Estimates, from a fitted model

Columns: ML-estimated smallest direct gap [electronvolts]; ML-estimated band gap [electronvolts]; ML-estimated Debye temperature [kelvin]
Ag2HC2S2N2Br: 3.56 3.23 160
NaGePS (No. 160): 2.64 2.39 280
AsNCl2: 4.40 3.90 150
GeH7Pt2C2I3: 2.52 1.83 160
Si0.94Sn0.06S2: 3.82 3.28 260
NbInTe5 (No. 11): 0.83 0.51 160
Na2CdC2: 2.58 2.36 280
Na3NbTe4: 1.41 1.59 130
Cd2Sb2S5: 2.20 1.88 210
LaIn3Se4I4: 2.23 2.05 150
YWN3: 2.52 2.02 370
K2TcBr6: 2.14 1.93 140
PbAg2SiSe4: 1.57 1.50 150
La1.16Al0.84S3: 2.84 2.96 310
LaMoN3: 1.91 1.08 430
ZnAl0.81Ga1.19O4 (No. 227): 5.63 5.24 620